Crystal & Symmetry & Case & Theory & Electron work function [eV] \\
\hline
BiMoTi & Cmcm & (101) facet & ML-r²SCAN+rVV10 & 4.22 \\
B5HfNbSnTi & Cmcm & (130) facet & ML-r2SCAN & 4.19 \\